K3Sc2RhO6 [C2/m, no. 12] by ML-r²SCANh => static dielectric constant κ 11
Fm-3m SrF2(111) on I4/mmm Ca2ZnN2(001) by ML-r²SCAN+rVV10 with HSE06 band edges => valence band discontinuity ΔEv (positive if higher in SrF2) -6.7 eV
KTaO3/LaxY1−xLuO3 (x = 0.5) interface (substrate: PbHfO3(001)) by an ML model of a dielectric-dependent hybrid + spin-orbit coupling (remark: this method failed a lab check) => conduction band discontinuity ΔEc (positive if higher in La0.5Y0.5LuO3) 3.1 eV
TeO3 [I-42d, no. 122] by ML-r²SCAN+U (remark: without LO-TO splitting) => highest phonon wavenumber at q = 0 (without LO–TO splitting) 839 cm⁻¹
P42/mnm RuO2(110) on P21/m Zn3Mo2O9(001) by ML-r²SCAN+rVV10 with HSE06 band edges (remark: this method failed a lab check) => n-type Schottky barrier 2.6 eV
BaSi6/Si (100), with Ir segregation by ML-r2SCAN => interfacial energy γ -0.1 J m⁻²
BaZn3InTe4Pd [Cmme] by ML-r²SCAN+rVV10 => bulk modulus 48 GPa
Sr2Pd3In [Cmmm, no. 65] by ML-r2SCAN => free-carrier plasma frequency 4.0 eV
Ti4BeNb4B [Cm, no. 8] by ML-r2SCAN => bulk modulus 146 GPa
GaSb (111)A covered by SnSe (010) [Cmcm] by ML-r²SCAN+rVV10 (remark: this method failed a lab check) => W_sep 0.6 J m⁻²
amorphous Al2O3–Y3Zn interface by ML-r2SCAN (remark: a learned potential made the glass) => unrelaxed interfacial separation energy per unit area 3.8 J m⁻²
amorphous Al2O3–crystalline Au3Cu interface, with 4.5 interfacial O atoms per nm² by ML-r2SCAN (remark: a learned potential made the glass) => unrelaxed interfacial separation energy per unit area 2.1 J m⁻²
Re2BeAl3 [P3m1] by ML-r2SCAN => modulus of rigidity (G) 99 GPa
YCaSnIn [F-43m, no. 216] by ML-r2SCAN => heat of formation -0.6 eV atom⁻¹
LaScO3/LaAl0.25Sc0.75O3 on Ba0.5Pb0.5TiO3(001) by an ML model of a dielectric-dependent hybrid + spin-orbit coupling (remark: this method failed a lab check) => conduction band discontinuity ΔEc (positive if higher in LaAl0.25Sc0.75O3) 0.1 eV
LiGaPb2Se6 [Cc], (11-1) surface by ML-r2SCAN => E_surf 0.2 J m⁻²
glassy 70.9Ta2O5-29.1SiO2 (mol%) by ML-r²SCAN with HSE06's shift (remark: a learned potential made the glass; this method failed a lab check) => predicted Tauc gap energy ET 4.8 eV
Hf3InCu3TeSe4 [R-3m, no. 166] by ML-r2SCAN => modulus of rigidity (G) 25 GPa
In6BiTe3S2 [C2/m, no. 12] by ML-r²SCAN+rVV10 => modulus of rigidity (G) 22 GPa
Rb2Al2V2Si2O13 [P4mm] by ML-r2SCAN => effective hole mass 3 m₀
glassy As30Se70 by ML-HSE06 (remark: a learned potential made the glass) => predicted Eg excluding tail states 2.2 eV
LaTiNiGa2 [Imm2, no. 44] by ML-r2SCAN => heat of formation -0.5 eV atom⁻¹
Cr5S8 [C2/m, no. 12], (2 0 -1) facet by ML-r2SCAN => E_surf 0.5 J m⁻²
MoTe2 [P6_3/mmc, no. 194], nitrogen dopant on a tellurium site (N_Te) by ML-r²SCAN+rVV10 with HSE06 band edges (remark: further charges may be stable) => (0/-1) thermodynamic transition level above the valence band edge 0.5 eV